# Predictions of a model fitted to DFT for materials that may not exist (not first-principles results)

[ML-r²SCAN+rVV10] YScSe3 (C2): bulk modulus B_0 = 51.2 GPa